{"compound": "orthorhombic SnBiLaO₆", "space_group": "#59", "system": "neutral V_La defect, La-rich", "method": "ML-r2SCAN", "energy of formation [eV]": 14.8}
{"compound": "tetragonal Al₃ZrC₄", "space_group": "#139", "system": "neutral V_C defect, C-rich", "method": "ML-r2SCAN", "energy of formation [eV]": -0.8}
{"compound": "tetragonal YAsO₄", "space_group": "#141", "system": "neutral V_O defect, O-rich", "method": "ML-r2SCAN", "energy of formation [eV]": 3.1}
{"compound": "Zr8N5", "space_group": "P-4m2", "system": "neutral N vacancy, N-rich", "method": "ML-r2SCAN", "energy of formation [eV]": 3.5}
{"compound": "Mg2IrAl3", "space_group": "Fddd", "system": "neutral Mg vacancy, Mg-rich", "method": "ML-r²SCAN+rVV10", "energy of formation [eV]": 1.5}
{"compound": "rhombohedral Cd₂Cr₃Hf₂", "space_group": "#166", "system": "neutral V_Hf defect, Hf-rich", "method": "ML-r2SCAN", "energy of formation [eV]": 2.8}
{"compound": "cubic Cr₂FeS₄", "space_group": "#227", "system": "neutral V_S defect, S-rich", "method": "ML-r2SCAN", "energy of formation [eV]": 3.4}
{"compound": "tetragonal GaInCu₂Se₄", "space_group": "#82", "system": "neutral V_Se defect, Se-rich", "method": "ML-r2SCAN", "energy of formation [eV]": 2.5}
{"compound": "rhombohedral Fe₃TiSc₂", "space_group": "#166", "system": "neutral V_Fe defect, Fe-rich", "method": "ML-r2SCAN", "energy of formation [eV]": 2.2}
{"compound": "M'-type TaTmO₄", "system": "neutral V_O defect, O-rich", "method": "ML-r2SCAN", "energy of formation [eV]": 6.3}
{"compound": "orthorhombic Th₇Ni₂N₅", "space_group": "#65", "system": "neutral V_N defect, N-rich", "method": "ML-r2SCAN", "energy of formation [eV]": 3.8}
{"compound": "Be2(BO3)Cl", "space_group": "R-3c", "system": "neutral O vacancy, O-rich", "method": "ML-r2SCAN", "energy of formation [eV]": 7.1}
{"compound": "orthorhombic TaHf₂C₃", "space_group": "#62", "system": "neutral V_C defect, C-rich", "method": "ML-r2SCAN", "energy of formation [eV]": 0.9}
{"compound": "orthorhombic AuPd₄Ac", "space_group": "#65", "system": "neutral V_Ac defect, Ac-rich", "method": "ML-r2SCAN", "energy of formation [eV]": 5.6}
{"compound": "triclinic Mo₂Na₂S₃", "space_group": "#2", "system": "neutral V_S defect, S-rich", "method": "ML-r2SCAN", "energy of formation [eV]": 3.7}
{"compound": "hexagonal Ru₃Hf", "space_group": "#187", "system": "neutral V_Hf defect, Hf-rich", "method": "ML-r2SCAN", "energy of formation [eV]": 3.7}
{"compound": "tetragonal HfBiSrO₄", "space_group": "#107", "system": "neutral V_O defect, O-rich", "method": "ML-r2SCAN", "energy of formation [eV]": 4.4}
{"compound": "hexagonal V₂NiO₆", "space_group": "#177", "system": "neutral Vac_V defect, V-rich", "method": "ML-r²SCAN+U", "energy of formation [eV]": 11.1}
{"compound": "tetragonal AlIn", "space_group": "#88", "system": "neutral V_Al defect, Al-rich", "method": "ML-r2SCAN", "energy of formation [eV]": 0.3}
{"compound": "Lu14Al22Ge3C21N12", "space_group": "P21/c", "system": "neutral N vacancy, N-rich", "method": "ML-r2SCAN", "energy of formation [eV]": 3.7}
{"compound": "CsSr7Ir12O36(O2)", "space_group": "R3", "system": "neutral O vacancy, O-rich", "method": "ML-r2SCAN", "energy of formation [eV]": 0.2}
{"compound": "tetragonal Zn₂Mn₂Zr", "space_group": "#139", "system": "neutral V_Zr defect, Zr-rich", "method": "ML-r2SCAN", "energy of formation [eV]": 3.3}
{"compound": "tetragonal Mn₃La₅N₈", "space_group": "#123", "system": "neutral V_Mn defect, Mn-rich", "method": "ML-r2SCAN", "energy of formation [eV]": 2.5}
{"compound": "Mg3Nb8Zn2SiSb2C4", "space_group": "C2/c", "system": "neutral C vacancy, C-rich", "method": "ML-r2SCAN", "energy of formation [eV]": 2.3}